Within an ML model of a learned potential, amorphous SiScOxNy (Si:Sc = 75:25, O:N = 74:26) is found to have a density of 2.8 g/cm³. Within ML-r²SCAN, DyCu3S3 (R-3) is found to have a bulk modulus of 85 GPa. holmium(III) phosphate (HoPO₄) (Cmcm) was studied in ML-r²SCAN, where its electronic permittivity equals 3.0. V3Pt on 6H-SiC(000-1) was studied in ML-r²SCAN with HSE06 band edges (remark: this method failed a lab check), where its electron barrier equals 1.1 eV.